According to ML-r2SCAN meta-GGA, the (100) surface of Nb4Ge3 [I222] has an electron work function of 4.09 eV. At the ML-HSE06 hybrid DFT level, NaGe2(AsO4)3 [R-3c] shows a predicted band gap of 4.36 eV.